# Predictions of a model fitted to DFT for known or invented materials

Cs2ErInBr6 [I4/m] by ML-r2SCAN+rVV10 → in-plane electron effective mass m*ab 0.97 m₀
CaMn(BO3)2 [R-3] by ML-DFT-r2SCAN → in-plane electron effective mass m*ab 5.1 m₀
CaSiTeO6 [P312, #149] by ML-DFT-r2SCAN → in-plane electron effective mass m*ab 0.56 m₀
Ca3P2 [R-3c, #167] by ML-r2SCAN+rVV10 → in-plane electron effective mass m*ab 0.49 m₀
Tl10Mg3Br16 [I4/m, #87] by ML-r2SCAN+rVV10 → in-plane electron effective mass m*ab 0.98 m₀
LiZnInF6 [P42nm] by ML-DFT-r2SCAN → in-plane electron effective mass m*ab 0.57 m₀
GaCrWO6 [P42nm, #102] by ML-r2SCAN+U → in-plane electron effective mass m*ab 2.27 m₀
Ho3(SiO3)4F [P63mc, #186] by ML-DFT-r2SCAN → in-plane electron effective mass m*ab 0.54 m₀
Y2H4O [R-3m, #166] by ML-DFT-r2SCAN → in-plane electron effective mass m*ab 0.94 m₀
Y6MgSi2S14 [P3, #143] by ML-DFT-r2SCAN → in-plane electron effective mass m*ab 1.22 m₀
Sr2AlO3Cl [P4/nmm, #129] by ML-DFT-r2SCAN → in-plane electron effective mass m*ab 0.48 m₀
Cs2SI2F4 [I4/m, #87] by ML-r2SCAN+rVV10 → in-plane electron effective mass m*ab 2.35 m₀
Fr2NaNiH6 [P-3m1, #164] by ML-DFT-r2SCAN → in-plane electron effective mass m*ab 1.36 m₀
HfH2Te [R3m, #160] by ML-DFT-r2SCAN → in-plane electron effective mass m*ab 0.42 m₀
Zn2PdO4 [P4122] by ML-r2SCAN+U → in-plane electron effective mass m*ab 1.39 m₀
YbSc2O4Cl [P4/mmm] by ML-DFT-r2SCAN → in-plane electron effective mass m*ab 20.7 m₀
Mg2BiH [P4/nmm, #129] by ML-DFT-r2SCAN → in-plane electron effective mass m*ab 0.284 m₀
KLi2AcSb2 [P-3m1, #164] by ML-r2SCAN+rVV10 → in-plane electron effective mass m*ab 0.48 m₀
AgC2N3 [P3121, #152] by ML-r2SCAN+rVV10 → in-plane electron effective mass m*ab 1.14 m₀
BaZnSi2As4 [I-4, #82] by ML-DFT-r2SCAN → in-plane electron effective mass m*ab 0.30 m₀
GaAs2MoO6 [R3] by ML-r2SCAN+U → in-plane electron effective mass m*ab 0.97 m₀
FrNiPSe4 [I4/mcm, #140] by ML-r2SCAN+rVV10 → in-plane electron effective mass m*ab 1.08 m₀
K2TiBr2Cl4 [I4/mmm] by ML-r2SCAN+rVV10 → in-plane electron effective mass m*ab 2.85 m₀
Fr3WO3F3 [R3] by ML-DFT-r2SCAN → in-plane electron effective mass m*ab 1.23 m₀